Rough figures, taken from calculations and perturbed at random

* monoclinic HfO2, Sn in place of one Hf atom beside substitutional Al on the Hf sublattice: approximate HSE06 E_B (neutral) 0.19 eV
* diamond cubic Si, nearest-neighbor pair of a Co_i interstitial and C in place of one Si atom: approximate HSE06 binding energy with pair and constituents neutral 0.31 eV
* alpha-Al2O3 (space group R-3c), Ga on Al's site next to La on Al's site: approximate HSE06 pair binding energy (Ga_Al(0) + La_Al(0) → Ga_Al–La_Al(0)) 0.2 eV